These calculated values have been blurred a little, so none is exact.

The short answer is that the approximate HSE06 binding energy (positive if they attract) (between neutral defects) for the (V_N + Be_B) complex in c-boron nitride (remark: v_N can rearrange into a lower defect) is 5.91 eV.
Density functional theory with approximate r²SCAN+rVV10 with HSE06 band edges puts the conduction offset (film less substrate) for BeTe(110) [F-43m] on a Ba2MgWO6(110) [Fm-3m] substrate at 1.6 eV.
Our approximate HSE06 estimate of the migration barrier (in all three dimensions) for B_i diffusion in zinc telluride (ZnTe) (singly negative) is 0.97 eV.
Within approximate r2SCAN, the metastable transition level above valence band (+1/0) for the (O_i + S_O) complex in monoclinic hafnium dioxide (No. 14) (remark: S_O–O_i(0) has rearranged away from the named sites) comes to 1.71 eV.
We consider the (V_O + Si_Hf) complex in baddeleyite-type hafnium dioxide, for which the approximate HSE06 metastable transition level above valence band (+1/0) is about 3.53 eV.
We consider Zr on In's site next to interstitial O in bixbyite In2O3 (Ia-3), for which the approximate HSE06 metastable transition level below conduction band (+1/0) is about 1.00 eV.
For a system consisting of Sb in place of Ge or Si at the interface of Ge on Si(110) (1.59×10¹⁴ per cm²), the approximate r2SCAN segregation energy (from the interior of Si) is about 0.02 eV.
Within approximate r²SCAN+rVV10 with HSE06 band edges, the electron barrier from the lower sheet into the upper for 1L-In2Se3-tet/1L-GeSe comes to -1.22 eV.
Next is an Ag2GeS3(100) [Cmc21]/CaSO4(100) [Cmcm] stack, where approximate r²SCAN+rVV10 puts the work of separation at 0.1 J/m².
This section concerns Pb in place of Ge or Si at the interface of Ge on Si(001) (1.69×10¹⁴ per cm²), whose partition energy (inside Ge less inside Si) in approximate HSE06 is about 0.04 eV.
The value we adopt for the approximate HSE06 segregation energy (from the interior of In0.5Al0.5As) of Al- or In-site Zn at the In0.5Al0.5As-on-InP(001) interface (at a coverage of 1.43 × 10¹⁴ atoms cm⁻²) is about 0.0 eV.
The value we adopt for the approximate HSE06 with spin–orbit coupling electron barrier from the first layer into the second of the AlAs0.3125P0.6875/GaP heterojunction, coherently strained to (110)-oriented GaP is about 0.88 eV.
In the approximate r²SCAN (VASP, unrelaxed) description of the Se_Si defect coordinated to 2 Ti and 3 Si at site 2 in plane 1 of Si/a-Ti0.50Si0.50 junction sample 13, the shift of the electron barrier is about -0.33 eV.
The approximate HSE06 number for the shift of the band offsets (In0.5Ga0.5P less GaAs) of Sb in place of As or P at the interface of In0.5Ga0.5P on GaAs(001) (1.56×10¹⁴ per cm²) is about 0.01 eV.
Evaluating the binding energy (positive if they attract) (between neutral defects) for the (H_i + F_O) complex in hafnon (hafnium(IV) silicate) with approximate HSE06 gives about 4.38 eV.
For the β-AlGaO3/β-Al1.5In0.25Ga0.25O3 heterojunction, coherently strained to (001)-oriented β-Ga2O3, we find the approximate dielectric-dependent hybrid with spin–orbit coupling electron barrier from the first layer into the second to be about 0.21 eV.
For Ga- or In-site Be at the In0.25Ga0.75As-on-GaAs(001) interface (at a coverage of 1.56 × 10¹⁴ atoms cm⁻²), approximate r2SCAN gives the partition energy (inside In0.25Ga0.75As less inside GaAs) as 0.03 eV.
